| Compound | Theory | Remark | Result |
|---|---|---|---|
| Si$_{1-x}$Ge$_{x}$ (x = 0.71875)/Si$_{1-x}$Ge$_{x}$ (x = 0.25) grown on Si$_{0.5}$Ge$_{0.5}$(001) | ML-HSE06 with spin–orbit coupling | this method failed a lab check | conduction band step from Si$_{0.28125}$Ge$_{0.71875}$ to Si$_{0.75}$Ge$_{0.25}$ -0.4 eV |
| Si$_{1-x}$Sn$_{x}$ (x = 0.125)/Hg$_{0.375}$Zn$_{0.625}$S$_{0.5}$Se$_{0.5}$ grown on GaP(001) | ML-HSE06 with spin–orbit coupling | this method failed a lab check | conduction band step from Si$_{0.875}$Sn$_{0.125}$ to Hg$_{0.375}$Zn$_{0.625}$S$_{0.5}$Se$_{0.5}$ -0.1 eV |